compound & space group & method & CIELAB lightness L* \\
\hline
Al2 Rh1 Zn1 & Cmcm & ML-r2SCAN meta-GGA & 76.8 \\
Bi1 Ga1 Sc2 & P2$_1$/m & ML-r2SCAN+rVV10 & 73.6 \\
Pt9 Rh2 Sc1 & P4/mmm & ML-r2SCAN meta-GGA & 85.8 \\
Ag12 Ga2 Ge1 In1 & Amm2 & ML-r2SCAN meta-GGA & 90.3 \\
Sc1 Se2 Ti1 & P6$_3$/mmc & ML-r2SCAN meta-GGA & 67.0 \\
Ga3 Pb1 & P2$_1$/m & ML-r2SCAN meta-GGA & 89.2 \\
Fe2 Nb2 Pt3 & R-3m & ML-r2SCAN meta-GGA & 78.8 \\
MoPdTe5 & P-1 & ML-r2SCAN+rVV10 & 76.0 \\